CuAs3 in Pmmn / ML-r²SCAN / plasma energy: 4.7 eV
tetragonal Er3Ta4In2GaPd2 in P-4m2 / ML-r²SCAN / plasma energy: 2.8 eV
tetragonal LaCo2Al2 in P4/nmm / ML-r²SCAN / plasma energy: 2.5 eV
tetragonal TiCo4Rh5 in P4/mmm / ML-r²SCAN / plasma energy: 4.5 eV
orthorhombic Ca2Pd2In in Cmmm / ML-r²SCAN / plasma energy: 4.8 eV
trigonal Hf3Zr8Sn in P3m1 / ML-r²SCAN / plasma energy: 2.2 eV
Y3CS2 in C2/m / ML-r²SCAN / plasma energy: 4.1 eV
tetragonal BaNaNi3GeSbPd3 in P4/mmm / ML-r²SCAN / plasma energy: 3.5 eV
tetragonal La15Ge3Se4O8 in I4/m / ML-r²SCAN+rVV10 / plasma energy: 2.4 eV
cubic ZrPdAgAl in F-43m / ML-r²SCAN / plasma energy: 3.9 eV
tetragonal Zr2WZn in P4/mmm / ML-r²SCAN / plasma energy: 4.8 eV
Yb2MgC2 in P4/mbm / ML-r²SCAN / plasma energy: 2.3 eV
rhombohedral Pd2Sr3 in R-3m / ML-r²SCAN / plasma energy: 2.8 eV
orthorhombic Ba3GePb in Cmcm / ML-r²SCAN+rVV10, from the Fermi surface / mean plasma energy ħω_p: 1.4 eV
orthorhombic La2FeSi4 in Amm2 / ML-r²SCAN / plasma energy: 1.8 eV
tetragonal Sr2LaY5Cr2 in I4/mmm / ML-r²SCAN / plasma energy: 1.8 eV